| Crystal | Space group | Functional | Result |
|---|---|---|---|
| Ca3Zr2Sn3(1 3 0) surface | Cmcm | ML-RPBE | E_ads(H) from RPBE -0.87 eV |
| Ba2LuPaO6 | P-1 | ML-PBE0 | optical dielectric constant 3.85 |